HfWIrO6 in C2/c / ML-r²SCAN+U / predicted change in band gap per unit volumetric strain: 0.33 eV
Nb1 O12 Sr4 Ti3 in Im-3m / ML-r²SCAN+U / spectral reflectance R(λ) at 650 nm: 8.8 %
Na2ThMnTe4 in P63/mmc / ML-r²SCAN+rVV10 / energy distance from the lowest conduction band to the next: 0.09 eV
I-42m Cu2HgSiTe4(001)/P-4m2 InGaSb2(100) [zincblende (110)] heterojunction, coincidence cell 4 / ML-r²SCAN+rVV10 with HSE06 band edges / conduction band offset ΔEc (positive if lower in the substrate): 0.27 eV